| compound | symmetry | case | functional | result |
|---|---|---|---|---|
| ThFe4Sb12 | Im-3 | at 300 K | ML-r2SCAN meta-GGA | lattice thermal conductivity κ_pure of isotopically pure material 2.8 W/mK |
| Au2Ba2CaK6O8 | I-4 | - | ML-r2SCAN meta-GGA | isotropic average of the lattice thermal conductivity tensor at 300 K without isotopic disorder (phonon Boltzmann equation, r2SCAN meta-GGA) 1.1 W/mK |
| Na3Mg6As4P | C2/c | at 300 K | ML-r2SCAN+rVV10 | lattice thermal conductivity κ_pure of isotopically pure material 1.3 W/mK |
| InO3Ti | P2_1/c | 300 K | ML-r2SCAN meta-GGA | lattice thermal conductivity κ_pure of isotopically pure material 2.8 W/mK |
| Ca4Fe8MgO17 | C2 | 300 K | ML-r2SCAN+U | lattice thermal conductivity κ_pure of isotopically pure material 8 W/mK |
| Dy4Ga2O9 | P2_1/c | 300 K | ML-r2SCAN meta-GGA | lattice thermal conductivity κ_pure of isotopically pure material 2.2 W/mK |
| BaNi2O3 | P-4m2 | 300 K | ML-r2SCAN+U | lattice thermal conductivity κ_pure of isotopically pure material 5 W/mK |
| HfSiGeCO8 | I-4 | at 300 K | ML-r2SCAN meta-GGA | lattice thermal conductivity κ_pure of isotopically pure material 12 W/mK |
| MgScAl2VS6 | P1 | at 300 K | ML-r2SCAN+rVV10 | lattice thermal conductivity κ_pure of isotopically pure material 6 W/mK |
| BGeO5Sc | C222_1 | 300 K | ML-r2SCAN+U | lattice thermal conductivity κ_pure of isotopically pure material 7 W/mK |
| Al4NiO7 | Pmn2_1 | 300 K | ML-r2SCAN meta-GGA | lattice thermal conductivity κ_pure of isotopically pure material 10 W/mK |
| O3Sn2 | R-3 | 300 K | ML-r2SCAN meta-GGA | lattice thermal conductivity κ_pure of isotopically pure material 17 W/mK |